{"formula": "tetragonal Co2ZnSnS4", "sg": "#82", "case": "Al at the Sn position", "xc": "ML-r²SCAN+rVV10 with HSE06 band edges", "remark": "further charges may be stable", "(-/0) defect level above the top of the valence band [eV]": 0.41}
{"formula": "monoclinic Si3NiC3O", "sg": "#14", "xc": "ML-r²SCANh", "low-frequency dielectric constant": 9.5}
{"formula": "interface of GaP0.375Sb0.625 with In0.8125Al0.1875As0.0625P0.9375, strained to InP (110)", "xc": "ML-HSE06+SOC", "remark": "this method failed a lab check", "CBM of the second layer relative to the first layer [eV]": -0.21}
{"formula": "CaIn2Ga", "sg": "P4/mmm", "xc": "ML-PBEsol", "shear modulus of elasticity [GPa]": 27.2}
{"formula": "Cd2SnSiAs4", "sg": "I-4", "case": "Sn vacancy", "xc": "ML-HSE06", "remark": "further charges may be stable", "(-/0) defect level above the top of the valence band [eV]": 1.04}
{"formula": "trigonal Ga6Sn11Bi6Sb2", "sg": "#156", "xc": "ML-HSE06", "predicted band-gap energy [eV]": 0.00}
{"formula": "CuPN2(101) (I-42d) with a VN(100) (Fm-3m) overlayer, lattice match 2", "xc": "ML-r²SCAN+rVV10 with HSE06 band edges", "remark": "this method failed a lab check", "n-SBH [eV]": 2.06}
{"formula": "tetragonal RbNaOsO4", "sg": "#82", "xc": "ML-G0W0 with spin-orbit coupling", "predicted band-gap energy [eV]": 3.80}
{"formula": "monoclinic Na3TlF6", "sg": "#14", "xc": "ML-r2SCAN", "electronic part of the relative permittivity at the r²SCAN level": 2.17}
{"formula": "AlGaN2(10-10) covered by TiZn3", "xc": "ML-r²SCAN with HSE06 band edges", "remark": "this method failed a lab check", "n-SBH [eV]": 1.38}
{"formula": "Al0.8125Ga0.1875As/GaAs0.5625P0.4375 on In0.1875Ga0.8125As(110)", "xc": "ML-HSE06+SOC", "remark": "this method failed a lab check", "VBM of the first layer relative to the second layer [eV]": -0.35}
{"formula": "AlSb(110) (F-43m) with a RhSi(110) (P2_13) overlayer", "xc": "ML-r²SCAN+rVV10 with HSE06 band edges", "remark": "this method failed a lab check", "n-SBH [eV]": 0.95}